| Crystal | Method | Remark | per-atom formation energy [eV per atom] |
|---|---|---|---|
| amorphous 53.6TiO₂·37.2ZrO₂·9.3Al₂O₃ | ML-r2SCAN+rVV10 | a learned potential made the glass | -3.42 |